Machine-learning estimates, not calculations

beta-SiC, Al-Cr pair (Al_Si–Cr_i) / estimated HSE (remark: shallow levels aren't counted) / (+1/0) defect level above the top of the valence band 1.56 eV
alpha-Al2O3 (R-3c), Te on O's site next to W on Al's site / ML-estimated HSE / E_b for Te_O (q = 0) + W_Al (q = -3) → (Te_O–W_Al) (q = -3) (positive means attraction) 1.39 eV
monoclinic HfO2 (P21/c), La on Hf's site next to Te on O's site / ML-estimated HSE / E_b for neutral defects (positive means attraction) 2 eV